ML-r2SCAN meta-GGA predicts that CaThRu4 in No. 160 has a root mean square (RMS) electron velocity on the Fermi surface of 3.02 ×10⁵ m/s. ML-r2SCAN meta-GGA predicts that Rh2SiBi in Pmc21 has a root mean square (RMS) electron velocity on the Fermi surface of 6.34 ×10⁵ m/s. ML-r2SCAN meta-GGA gives SnPt14Si in Amm2 a root mean square (RMS) electron velocity on the Fermi surface of 2.98 ×10⁵ m/s. ML-r2SCAN meta-GGA predicts that Y3Cu3Zn in No. 12 has a root mean square (RMS) electron velocity on the Fermi surface of 3.03 ×10⁵ m/s. ML-r2SCAN meta-GGA predicts that GdPt4Cu in No. 216 has a root mean square (RMS) electron velocity on the Fermi surface of 4.77 ×10⁵ m/s. ML-r2SCAN meta-GGA predicts that Mn2Zn9 in No. 47 has a root mean square (RMS) electron velocity on the Fermi surface of 5.08 ×10⁵ m/s. ML-r2SCAN meta-GGA gives Y3HfZrTi in No. 216 a root mean square (RMS) electron velocity on the Fermi surface of 2.07 ×10⁵ m/s. ML-r2SCAN meta-GGA gives Ba2CuCo3 in Fmmm a root mean square (RMS) electron velocity on the Fermi surface of 3.24 ×10⁵ m/s. ML-r2SCAN meta-GGA gives ScPdPt6 in No. 174 a root mean square (RMS) electron velocity on the Fermi surface of 3.30 ×10⁵ m/s. ML-r2SCAN meta-GGA predicts that Nb5V7Pt21W3 in P-1 has a root mean square (RMS) electron velocity on the Fermi surface of 2.11 ×10⁵ m/s. ML-r2SCAN meta-GGA gives BaMgAl in No. 62 a root mean square (RMS) electron velocity on the Fermi surface of 3.03 ×10⁵ m/s. ML-r2SCAN meta-GGA predicts that Yb2Sc in P63/mmc has a root mean square (RMS) electron velocity on the Fermi surface of 2.03 ×10⁵ m/s.